Rough figures, taken from calculations and perturbed at random

approximate HSE06 gives S replacing a N atom beside substitutional Ge on the Al sublattice in 2H-AlN a -1/-2 ionization level above the VBM of 5.43 eV.

approximate HSE06 predicts that substitutional Al on the Hf site and Ta on the Hf sublattice on neighbouring sites in m-HfO2 (remark: the host may rearrange around Al_Hf–Ta_Hf(+2)) has a transition level for +2/+1 relative to the VBM of 0.25 eV.

approximate HSE06 predicts that the 1NN complex of Ga substituting for Al with Zn substituting for Al in α-Al2O3 (remark: some electrons of Ga_Al–Zn_Al(-3) may be the host's own) has a transition level above valence band (-1/-3) of 7.74 eV.